Li3Ca2AlZn15 [P4/mbm]
functional: ML-DFT (r2SCAN)
shear modulus G: 34.0 GPa

SrMgIn2O5 [C2/m]
functional: ML-DFT (r2SCAN)
shear modulus G: 62 GPa